Properties predicted by machine learning for materials that may not exist

[ML-r²SCAN+rVV10 with HSE06 band edges] Zr3GeO8(001)/rhombohedral Al2O3(01-12) interface: VBO (Zr3GeO8 relative to Al2O3) = -0.12 eV
[ML-r²SCAN+rVV10 with HSE06 band edges] RuS2(100)/CaMg2As2(0001) interface: VBO (RuS2 relative to CaMg2As2) = -0.95 eV